# Learned estimates of DFT results for real and hypothetical materials (not simulated directly)

Q: What does ML-r2SCAN+rVV10 with HSE06 band edges give for LiTaO<sub>3</sub>(10−10) (lithium niobate type) with a Hf(0001) overlayer?
A: The n-type barrier height is 0.7 eV.

Q: What does ML-r2SCAN meta-GGA give for a Ti<sub>3</sub>La/amorphous SiO<sub>2</sub> stack (remark: a learned potential made the glass; this method failed a lab check)?
A: The effective work function of the metal on the dielectric is 3.2 eV.